Estimates, from a fitted model

# ML-estimated elastic constant C12 [GPa]; ML-estimated formation enthalpy [eV/atom]; ML-estimated rigidity modulus [GPa]; ML-estimated Debye temperature [K]; ML-estimated bulk modulus [GPa]
K3YCl6 | 11, -2.44, 8.4, 207, 16
SbSe | 26, -0.23, 18.5, 191, 40
MgNb₂S₆ (magnesium niobium sulfide) | 32, -1.17, 26.4, 292, 50
VRuO₄ (vanadium ruthenium oxide) | 120, -1.78, 75, 531, 170
Fe₂.₅₇Ni₁.₄₃ intermetallic | 110, -0.02, 54, 372, 120
KCs₃W₂O₈ (potassium cesium tungsten oxide) | 17, -2.36, 10.7, 177, 25
Ir₀.₁Tc₀.₉ intermetallic | 210, -0.11, 155, 446, 310
Zn3Al2Ge3O12 (Ia-3d) | 120, -2.35, 82, 588, 170
LaNiP (lanthanum nickel phosphide) | 90, -1.25, 45.7, 317, 100
Be₂SiMo₅ | 150, -0.31, 129, 491, 240
W₂Si (tungsten silicide) | 220, -0.16, 133, 403, 290
V3Sb8 | 31, -0.13, 39.4, 245, 75
Sc₂Ge₂O₇ | 110, -2.87, 66, 564, 160
Ge12Te | 37, -0.01, 36.7, 291, 58
ordered Cs₀.₅Rb₀.₅Cl | 7.9, -2.27, 8.5, 165, 17
LuMn | 32, -0.09, 37.5, 236, 67
Fe0.03Co0.97N1.007 | 160, 0.03, 58, 448, 210
CoAlO₂ (cobalt aluminum oxide) | 130, -2.40, 106, 694, 200
K₄O₆ (potassium oxide) | 23, -1.09, 11.8, 283, 31
HoAl₃SnC₄ (holmium aluminum tin carbide) | 100, -0.26, 87, 498, 140
SeS₂ | 5.2, 0.00, 7.3, 164, 11
TiGeTe₄ | 16, -0.49, 18.4, 185, 29
BaMg₀.₁₇Nb₀.₈₃O₃ (barium magnesium niobium oxide) | 80, -3.21, 74, 429, 130
Ni₂LuB₂N | 160, -0.77, 87, 390, 210